Values estimated by a neural network for possibly hypothetical materials:

Formula; Method; Remark; Work of separation [J/m^2]
P21/m TaS3(10-2) on P21/m HfSe3(001); ML-r²SCAN+rVV10; this method failed a lab check; 0.3
P-3m1 PtTe2(0001) on Fd-3m CoAl2O4(100), fit 2; ML-r²SCAN+rVV10; this method failed a lab check; 0.6
BaTe3 (001) (P-42_1m) deposited on Ca3WO6 (001) (P2_1/c); ML-r²SCAN+rVV10; this method failed a lab check; 0.7
P63/mmc V2AlC(10-10) on Fm-3m CeO2(111); ML-r²SCAN+rVV10; this method failed a lab check; 1.6
Cr (100) (Im-3m) deposited on CuGaO2 (11-20) (R-3m); ML-r²SCAN+rVV10; this method failed a lab check; 2.4
TiSi2 (021) (Cmcm) deposited on NiAl (110) (Pm-3m); ML-r²SCAN+rVV10; this method failed a lab check; 2.7
Bi2O2Se (112) (I4/mmm) deposited on AgScO2 (01-12) (R-3m); ML-r²SCAN+rVV10; this method failed a lab check; 0.7
SrTiN2 (001) (P4/nmm) deposited on Ca2V2O7 (001) (P-1); ML-r²SCAN+rVV10; this method failed a lab check; 0.9
Co2MnGe (110) (Fm-3m) deposited on KTaO3 (110) (Pm-3m); ML-r²SCAN+rVV10; this method failed a lab check; 1.1
Ca (100) (Fm-3m) deposited on ZnGeP2 (101) (I-42d); ML-r²SCAN+rVV10; this method failed a lab check; 2.2
P3121 GeO2(10-11) on Cmcm MgTi2O5(001); ML-r²SCAN+rVV10; this method failed a lab check; 1.6
ZnGeN2 (010) (Pna2_1) deposited on NdS (100) (Fm-3m); ML-r²SCAN+rVV10; this method failed a lab check; 1.9
Mg (0001) (P6_3/mmc) deposited on BaMg2As2 (0001) (P-3m1); ML-r²SCAN+rVV10; this method failed a lab check; 0.8
R-3m Bi2Se3(0001) on R3m CsGeI3(11-20), fit 2; ML-r²SCAN+rVV10; this method failed a lab check; 0.2
Im-3m Nb(111) on R-3m NaInSe2(01-12); ML-r²SCAN+rVV10; this method failed a lab check; 2.5
LiCl (100) (Fm-3m) deposited on Mg (0001) (P6_3/mmc); ML-r²SCAN+rVV10; this method failed a lab check; 0.3
Pnma NdScO3(101) on P21/c TaON(11-1); ML-r²SCAN+rVV10; this method failed a lab check; 2.1
NaBr (100) (Fm-3m) deposited on BaNiO3 (11-20) (P6_3/mmc); ML-r²SCAN+rVV10; this method failed a lab check; 0.6
V2GaC (0001) (P6_3/mmc) deposited on VH2 (111) (Fm-3m); ML-r²SCAN+rVV10; this method failed a lab check; 4.3
P63mc MoN(10-10) on Fm-3m TiN(100); ML-r²SCAN+rVV10; this method failed a lab check; 2.7
MgSe2 (100) (Pa-3) deposited on Ba2ZrO4 (001) (I4/mmm), fit 2; ML-r²SCAN+rVV10; this method failed a lab check; 0.4
Fm-3m Ni(100) on F-43m InP(110); ML-r²SCAN+rVV10; this method failed a lab check; 3.0
Ti3SiC2 (0001) (P6_3/mmc) deposited on Cr2AlC (0001) (P6_3/mmc); ML-r²SCAN+rVV10; this method failed a lab check; 5.7
LuVO4 (100) (I4_1/amd) deposited on LaZn (110) (Pm-3m); ML-r²SCAN+rVV10; this method failed a lab check; 1.8